Estimates for ideal, clean interfaces

Crystal	Method	Remark	Work of separation (WoS) [J/m2]
rosiaite-type PbSb2O6(11-20) covered by orthorhombic Mo2C(010)	estimated r2SCAN+rVV10	this method failed a lab check: work of separation	3.53